A fitted model's guesses for possibly hypothetical materials (not first-principles results).

ML-r2SCAN+rVV10 with HSE06 band edges run on YAlO₃(100)/Mo(110) interface finished: electron barrier = 2.87 eV
ML-r2SCAN+rVV10 with HSE06 band edges run on ZnTiO₃(0001)/Pb(111) interface finished: electron barrier = 1.83 eV
ML-r2SCAN+rVV10 with HSE06 band edges run on Cu₂O(111)/Ni(111) interface finished: electron barrier = 0.98 eV
ML-r2SCAN+rVV10 with HSE06 band edges run on LiTaO₃(112̄0)/Pb(111) interface finished: electron barrier = 0.94 eV
ML-r2SCAN+rVV10 with HSE06 band edges run on SrO(110)/In(101) interface finished: electron barrier = 1.22 eV
ML-r2SCAN+rVV10 with HSE06 band edges run on Ag(111) on LaPO4(010) (monazite structure) finished: electron barrier = 3.60 eV
ML-r2SCAN+rVV10 with HSE06 band edges run on Li₂O(111)/Cd(0001) interface finished: electron barrier = 4.73 eV
ML-r2SCAN+rVV10 with HSE06 band edges run on AlN(101̄0)/Ni(111) interface finished: electron barrier = 3.22 eV
ML-r2SCAN+rVV10 with HSE06 band edges run on Sr-terminated SrHfO₃(101)/Co(0001) interface finished: electron barrier = 2.34 eV
ML-r2SCAN+rVV10 with HSE06 band edges run on YAlO₃(001)/Ni(111) interface finished: electron barrier = 3.55 eV
ML-r2SCAN+rVV10 with HSE06 band edges run on SnO₂(101)/Ta(110) interface finished: electron barrier = -0.31 eV
ML-r2SCAN+rVV10 with HSE06 band edges run on Be(0001) on ThO2(111) (fluorite structure) finished: electron barrier = 2.68 eV
ML-r2SCAN+rVV10 with HSE06 band edges run on V(110) on SiO2(101) (α-cristobalite structure) finished: electron barrier = 3.17 eV
ML-r2SCAN+rVV10 with HSE06 band edges run on Si₂N₂O(010)/Pb(111) interface finished: electron barrier = 4.26 eV
ML-r2SCAN+rVV10 with HSE06 band edges run on Mg(0001) on CaWO4(112) (scheelite structure) finished: electron barrier = 0.66 eV
ML-r2SCAN+rVV10 with HSE06 band edges run on V₂O₅(001)/Pt(001) interface finished: electron barrier = 0.51 eV